# Machine-learning estimates for known or invented materials (not simulated directly)

## Y6AgAu5 (Cmmm)
ML-DFT-r2SCAN results
product of electrical resistivity ρ and carrier mean free path λ: 14.9 ×10⁻¹⁶ Ω m²

## AuBaGa6 (#123)
ML-DFT-r2SCAN results
product of electrical resistivity ρ and carrier mean free path λ: 18.1 ×10⁻¹⁶ Ω m²

## Pu2O2Te (I4/mmm)
ML-DFT-r2SCAN results
product of electrical resistivity ρ and carrier mean free path λ: 214 ×10⁻¹⁶ Ω m²

## Au4IrTe3 (#13)
ML-r²SCAN+rVV10 results
product of electrical resistivity ρ and carrier mean free path λ: 27.9 ×10⁻¹⁶ Ω m²

## Eu4Mn6S25Ti5 (#164)
ML-DFT-r2SCAN results
product of electrical resistivity ρ and carrier mean free path λ: 138 ×10⁻¹⁶ Ω m²

## LaPd5S6 (#12)
ML-DFT-r2SCAN results
product of electrical resistivity ρ and carrier mean free path λ: 42.4 ×10⁻¹⁶ Ω m²

## Al2Ge5Nb7Pd4 (#164)
ML-DFT-r2SCAN results
product of electrical resistivity ρ and carrier mean free path λ: 27.8 ×10⁻¹⁶ Ω m²

## Co4Nb5P4 (#87)
ML-DFT-r2SCAN results
product of electrical resistivity ρ and carrier mean free path λ: 25.7 ×10⁻¹⁶ Ω m²

## AlRh4O8 (C2/m)
ML-DFT-r2SCAN results
product of electrical resistivity ρ and carrier mean free path λ: 66 ×10⁻¹⁶ Ω m²

## Ta3Sb2Cr (Cmmm)
ML-DFT-r2SCAN results
product of electrical resistivity ρ and carrier mean free path λ: 29.0 ×10⁻¹⁶ Ω m²

## SrCa2Ga2 (C2/m)
ML-DFT-r2SCAN results
product of electrical resistivity ρ and carrier mean free path λ: 27.5 ×10⁻¹⁶ Ω m²

## CoCu4Ni8TmY2 (#160)
ML-DFT-r2SCAN results
product of electrical resistivity ρ and carrier mean free path λ: 18.5 ×10⁻¹⁶ Ω m²

## Au6CoGa (Pm-3)
ML-DFT-r2SCAN results
product of electrical resistivity ρ and carrier mean free path λ: 23.2 ×10⁻¹⁶ Ω m²

## AlLa2Pd (#63)
ML-DFT-r2SCAN results
product of electrical resistivity ρ and carrier mean free path λ: 20.9 ×10⁻¹⁶ Ω m²

## InPd2Y2 (#127)
ML-DFT-r2SCAN results
product of electrical resistivity ρ and carrier mean free path λ: 17.2 ×10⁻¹⁶ Ω m²

## Al5MnNi5Sc7 (#107)
ML-DFT-r2SCAN results
product of electrical resistivity ρ and carrier mean free path λ: 24.8 ×10⁻¹⁶ Ω m²

## MgYZn5 (#62)
ML-DFT-r2SCAN results
product of electrical resistivity ρ and carrier mean free path λ: 22.2 ×10⁻¹⁶ Ω m²

## Ga6HfSnTi10 (#193)
ML-DFT-r2SCAN results
product of electrical resistivity ρ and carrier mean free path λ: 22.2 ×10⁻¹⁶ Ω m²

## Y2Ga2Ge2C (I4/mmm)
ML-DFT-r2SCAN results
product of electrical resistivity ρ and carrier mean free path λ: 32.6 ×10⁻¹⁶ Ω m²

## NiCu3 (I4/mmm)
ML-DFT-r2SCAN results
product of electrical resistivity ρ and carrier mean free path λ: 8.8 ×10⁻¹⁶ Ω m²

## Ca4In3Mg (#166)
ML-DFT-r2SCAN results
product of electrical resistivity ρ and carrier mean free path λ: 17.3 ×10⁻¹⁶ Ω m²

## Zr6Ru5N (Immm)
ML-DFT-r2SCAN results
product of electrical resistivity ρ and carrier mean free path λ: 20.5 ×10⁻¹⁶ Ω m²

## Nb4ScSe6Ti (#12)
ML-DFT-r2SCAN results
product of electrical resistivity ρ and carrier mean free path λ: 46.7 ×10⁻¹⁶ Ω m²

## Ge2ZnZr2 (#127)
ML-DFT-r2SCAN results
product of electrical resistivity ρ and carrier mean free path λ: 39.3 ×10⁻¹⁶ Ω m²

## AlMn6Nb6 (#166)
ML-DFT-r2SCAN results
product of electrical resistivity ρ and carrier mean free path λ: 28.0 ×10⁻¹⁶ Ω m²

## BaScPt2Cu (I-4m2)
ML-DFT-r2SCAN results
product of electrical resistivity ρ and carrier mean free path λ: 20.8 ×10⁻¹⁶ Ω m²

## YbAl4O8 (P21/c)
ML-r²SCAN+U results
product of electrical resistivity ρ and carrier mean free path λ: 186 ×10⁻¹⁶ Ω m²

## HgMnSe4 (#109)
ML-r²SCAN+U results
product of electrical resistivity ρ and carrier mean free path λ: 73 ×10⁻¹⁶ Ω m²

## La11Pd4Cu9 (Pm-3m)
ML-DFT-r2SCAN results
product of electrical resistivity ρ and carrier mean free path λ: 17.0 ×10⁻¹⁶ Ω m²

## Ga2PdO (C2)
ML-DFT-r2SCAN results
product of electrical resistivity ρ and carrier mean free path λ: 26.6 ×10⁻¹⁶ Ω m²

## KSe2SnZr2 (#166)
ML-r²SCAN+rVV10 results
product of electrical resistivity ρ and carrier mean free path λ: 31.1 ×10⁻¹⁶ Ω m²

## AgAl2Co6La12Pd8Sb (#59)
ML-DFT-r2SCAN results
product of electrical resistivity ρ and carrier mean free path λ: 41.7 ×10⁻¹⁶ Ω m²